Approximate values from a learned model for materials that may not exist.

ML-r2SCAN run on YPr4Mg2 (space group Aea2, No. 41) finished: plasma frequency = 2.1 eV